Estimated by a model fitted to DFT

hexagonal LaCu2(0001) on a bcc W(110) substrate by ML-r²SCAN+rVV10 -> interfacial work of separation 3.94 J/m^2